At the ML-r2SCAN+rVV10 level, CsAlSnTe<sub>4</sub> (space group P2/c) shows a shear modulus of 6.8 GPa.